Estimates, from a fitted model

Columns: ML-estimated highest optical phonon frequency [THz]; ML-estimated thermal conductivity κ [W/(m K)]
ErBiO$_3$ 18.4 1.51
Ga$_{1.8}$Cu$_{0.1}$S$_{2.9}$ 12.2 2.95
GaAs$_{0.44}$P$_{0.56}$ 11.0 21.8
NaCa$_2$ClO$_6$ (P2$_1$/c, #14) 29.1 1.73
ZnAs$_2$Se$_6$ 8.60 1.49
Ca$_3$Cr$_{0.9}$Hf$_{0.1}$N$_3$ (P6$_3$/m, #176) 24.2 3.67
Ni$_3$MoO$_6$ 23.8 4.49
TiFeBi0.89Nd0.11PbO6 21.2 1.65
HfGeS$_4$ 12.8 2.11
LiAlH8O7 101 1.90
Ni$_2$Si$_{0.2}$Ti$_{0.8}$O$_4$ 24.4 4.86
Li2CoBr4 (Pna21) 9.70 1.08
Gd$_3$Sc$_3$Ga$_2$S$_{12}$ 11.6 1.41
CeAuGa$_2$ 6.21 12.8
Nd0.05Eu0.95 3.25 1.68
Sn$_{0.8}$Sb$_{0.2}$O$_2$ 24.3 26.7
Rb1.59Na0.41NiO2 20.1 1.66
CsBrO2 22.3 1.03
Y3Ni3Bi4 6.06 3.45
Sr$_2$PtN$_2$ (I4/mmm, #139) 22.7 3.72
Y$_{0.992}$Sm$_{0.008}$As$_{0.994}$Sb$_{0.006}$O$_4$ 26.5 10.2
K$_4$BeH$_6$ (R$\bar{3}$c, #167) 44.8 2.41
Mn$_3$Bi$_2$H$_{26}$C$_8$Cl$_{10}$ 80.8 1.27
C$_3$RbCl$_2$ 48.2 1.64
SnICl 6.58 0.67
K$_2$PdBr$_6$ 7.74 0.78
Sr$_4$LiAl$_5$SiO$_{14}$ 30.6 2.00
TiFeBi0.9Sm0.1BaO6 22.3 1.75
LaSbO3 19.8 2.19
Ca$_3$Ho$_6$P$_2$O$_{17}$ 28.5 1.88
Nd$_2$S$_4$O$_{11}$ 33.6 1.77
Na(RhSe)$_2$ 7.76 4.50